Estimated by a model fitted to DFT

Within surrogate HSE, the O(i)-K(i) associate in α-quartz silicon dioxide (P3_221) (remark: shallow levels aren't counted) is found to have a (+/2+) defect level above the top of the valence band of 0 eV.